According to ML-DD-RSH-CAM with spin-orbit coupling, As6CdIn2Si2Sn (space group P21212) has a predicted band gap of 0.71 eV. According to ML-HSE, Cu5SeZn (space group P4/mmm) has a predicted band gap of 0.00 eV. According to ML-HSE, Cd3O12Pt3Sc2 (space group P1) has a predicted band gap of 3.26 eV. At the ML-HSE level, Hf4NaPS8Te2 (space group P1) shows a predicted band gap of 1.27 eV. According to ML-HSE, Rb2NaBiF6 (space group Fm-3m) has a predicted band gap of 6.27 eV. According to ML-HSE, PS3 (space group Pmm2) has a predicted band gap of 2.23 eV. According to ML-DD-r2SCANH with spin-orbit coupling, Ag3O8Ta2Y (space group C2/m) has a predicted band gap of 4.10 eV. According to ML-HSE, Au3Cu3S4V (space group P-43m) has a predicted band gap of 0.81 eV. According to ML-HSE, AlAs2NaO7 (space group P21/c) has a predicted band gap of 5.34 eV. According to ML-G0W0 with spin-orbit coupling, AlGeO3 (space group C2/m) has a predicted band gap of 6.26 eV. At the ML-GW (G0W0@r2SCAN) level, Ga3Te6Y (space group P-31c) shows a predicted band gap of 1.79 eV. At the ML-HSE level, Ni2TlS4 (space group Fd-3m) shows a predicted band gap of 0.00 eV.